Calculated results with some random noise added

Crystal	Space group	Case	Method	Remark	Result
orthorhombic YF3	-	carbon interstitial migration, 4+ charge state	approximate HSE06	-	migration energy barrier along the [0 1 0] direction 1.92 eV
SnO2	P42/mnm	Cl migration by the vacancy mechanism, rutile, on O's site, paired with a vacancy of O, charge +1	approximate HSE06	The lowest form has the vacancy as far from the guest as the definition allows, so they may repel, and be kept together only by the definition	migration energy barrier along the [0 0 1] direction 4.08 eV
zircon-type ZrSiO4	-	tin interstitial migration, 4+ charge state	approximate r2SCAN	In r2SCAN a form with the displaced host atom further from the guest, or the host further rearranged, lies up to 0.6 eV below the lowest compact form	migration energy barrier along the [0 0 1] direction 0.93 eV